crystal  space group  method  average longitudinal optical (LO) phonon energy [meV]
CoAs2O4  P4_2/mbc, No. 135  ML-r2SCAN  60.6
Na2PtO6H6  P-3, No. 147  ML-r2SCAN+rVV10 and r2SCAN  57.6